| Compound | Space group | Functional | Hole mass [mₑ] |
|---|---|---|---|
| Ag(AsF6)F | Imma | ML-r²SCAN | 4.0 |